Estimates for ideal, clean interfaces

Task: estimate the surrogate r²SCAN+rVV10 result for rhombohedral Bi4Se3(0001)/hexagonal NbAu2(10-11).
Answer: work of separation 1.21 J/m²

Task: estimate the surrogate r²SCAN+rVV10 result for hexagonal V2AlC(0001)/cubic LaZn(111).
Answer: work of separation 3.03 J/m²

Task: estimate the surrogate r²SCAN+rVV10 result for cubic CeO2(110)/tetragonal CuGaS2(110).
Answer: work of separation 1.35 J/m²

Task: estimate the surrogate r²SCAN+rVV10 result for ScPO4(100) covered by Ag(111) (remark: this method failed a lab check: a work of adhesion's change between two substrates).
Answer: work of separation 0.56 J/m²